Estimated by a model fitted to DFT

surrogate r2SCAN+rVV10 gives nickel(111) covered by ditantalum silicide (101) a work of separation per unit area of 4.28 J/m².
surrogate r2SCAN+rVV10 predicts that molybdenum trioxide (100) covered by YbIn(100) (remark: this method failed a lab check: work of separation) has a work of separation per unit area of 3.96 J/m².
surrogate r2SCAN+rVV10 predicts that Pnnm In4Te3(010) on I-42m Cu2CdGeTe4(001) has a work of separation per unit area of 0.35 J/m².
surrogate r2SCAN+rVV10 gives platinum(100) covered by zirconium pentatelluride (010) a work of separation per unit area of 1.8 J/m².